Surrogate-model predictions

Compound; Theory; Remark; W_sep [J/m2]
MoP2 (010) [Cmc2_1] deposited on Ga2O3 (10-11) [R-3c]; ML-estimated r2SCAN+rVV10; this method failed a lab check: work of separation; 1.39
Ag (110) [Fm-3m] deposited on Mo3Ga (110) [Pm-3n]; ML-estimated r2SCAN+rVV10; -; 3.32
WSi2 (001) [I4/mmm] deposited on Ag2BaSnSe4 (001) [I222]; ML-estimated r2SCAN+rVV10; this method failed a lab check: work of separation; 1.16
In(101) on Si-ended La2SiO5(010) (X1 oxyorthosilicate structure); ML-estimated r2SCAN+rVV10; this method failed a lab check: a work of adhesion's change between two substrates; 0.48
P63/mmc BaNiO3(11-20) on P2/c ScNbO4(010); ML-estimated r2SCAN+rVV10; -; 1.35
RbTmS2 (10-11) [R-3m] deposited on KMgF3 (100) [Pm-3m]; ML-estimated r2SCAN+rVV10; -; 0.44
Ru (10-11) [P6_3/mmc] deposited on Zr2Ni (101) [I4/mcm]; ML-estimated r2SCAN+rVV10; -; 5.45
Zr (10-10) [P6_3/mmc] deposited on Rb2PtS2 (011) [Immm]; ML-estimated r2SCAN+rVV10; this method failed a lab check: work of separation; 1.34
RuB2 (100) [Pmmn] deposited on Ag2BaGeS4 (100) [I-42m]; ML-estimated r2SCAN+rVV10; this method failed a lab check: work of separation; 1.46
TaSi2 (0001) [P6_422] deposited on LiPd (0001) [P-6m2]; ML-estimated r2SCAN+rVV10; -; 3.79
NbTe4 (100) [P4/mcc] deposited on V3B2 (100) [P4/mbm]; ML-estimated r2SCAN+rVV10; -; 2.35
Ca3AsN (100) [Pnma] deposited on NaMgF3 (001) [Pnma]; ML-estimated r2SCAN+rVV10; -; 0.52
Cmcm CaSO4(100) on R-3m RbSmO2(0001); ML-estimated r2SCAN+rVV10; -; 0.38
Im-3m Ta(110) on Pnnm CrB4(100); ML-estimated r2SCAN+rVV10; -; 7.74
Pnma FeB(001) on Fm-3m Pd(110); ML-estimated r2SCAN+rVV10; -; 3.84
TeO2 (101) [P4_12_12] deposited on RbNdSe2 (10-14) [R-3m]; ML-estimated r2SCAN+rVV10; -; 0.73
Fm-3m Cu(100) on P-43m Cu3NbSe4(100); ML-estimated r2SCAN+rVV10; this method failed a lab check: work of separation; 1.11
Ag (111) [Fm-3m] deposited on HfRu (110) [Pm-3m]; ML-estimated r2SCAN+rVV10; -; 2.88
TiSb2 (110) [I4/mcm] deposited on YAg (110) [Pm-3m]; ML-estimated r2SCAN+rVV10; -; 2.13
Im-3m Fe(111) on Ibam Ba2ZnSb2(110); ML-estimated r2SCAN+rVV10; this method failed a lab check: work of separation; 1.38
P4/mbm Ta3B2(110) on Pm-3m YbPd(111); ML-estimated r2SCAN+rVV10; -; 3.26
YIr2 (110) [Fd-3m] deposited on WB2 (0001) [P6_3/mmc]; ML-estimated r2SCAN+rVV10; -; 5.26
Ti (0001) bonded to NaTaO3 (010); ML-estimated r2SCAN+rVV10; this method failed a lab check: a work of adhesion's change between two substrates; 1.43
TaB (010) [Cmcm] deposited on KCuO2 (110) [Cmcm]; ML-estimated r2SCAN+rVV10; this method failed a lab check: work of separation; 4.66